Estimated by a model fitted to DFT

crystal & theory & remark & work of separation [J/m²] \\
\hline
cubic Mo₃Ge (100)/orthorhombic Si₂CN₄ (100) & estimated r²SCAN+rVV10 & this method failed a lab check: work of separation & 1.96 \\
rhombohedral LiCoO₂ (101̄4)/cubic Ba₂MgWO₆ (100) & estimated r²SCAN+rVV10 & - & 2.38 \\